Surrogate-model predictions

ML-estimated r²SCAN+rVV10 run on AgMg(110) coating on TiB(101) (remark: this method has passed no lab check, and failed one on pairs that react) finished: reversible work per unit area to separate the interface into two free surfaces = 2.68 J m⁻²
ML-estimated r²SCAN+rVV10 run on Li(111) grown on CaCd2P2(10-11) (remark: this method failed a lab check: work of separation) finished: work per unit area to separate the interface into two free surfaces = 1.29 J m⁻²
ML-estimated r²SCAN+rVV10 run on Fm-3m Ir(111) on P63/mmc Hf(10-11) finished: work per unit area to separate the interface into two free surfaces = 5.9 J m⁻²
ML-estimated r²SCAN+rVV10 run on WSi2(110) grown on Ti3AlC2(0001) finished: work per unit area to separate the interface into two free surfaces = 4.82 J m⁻²
ML-estimated r²SCAN+rVV10 run on Pt2Ge(10-10) grown on CsCl(110) (remark: this method failed a lab check: work of separation) finished: work per unit area to separate the interface into two free surfaces = 0.51 J m⁻²
ML-estimated r²SCAN+rVV10 run on Al3Sc(111) coating on CaSnO3(001) (remark: this method failed a lab check: a work of adhesion's change between two substrates) finished: reversible work per unit area to separate the interface into two free surfaces = 2.6 J m⁻²
ML-estimated r²SCAN+rVV10 run on P6/mmm YB2(10-11) on R-3m CuRhO2(10-14) (remark: this method failed a lab check: work of separation) finished: work per unit area to separate the interface into two free surfaces = 3.87 J m⁻²
ML-estimated r²SCAN+rVV10 run on P4/nmm ZrSiS(001) on P-43m Cu3TaSe4(100) (remark: this method failed a lab check: work of separation) finished: work per unit area to separate the interface into two free surfaces = 0.53 J m⁻²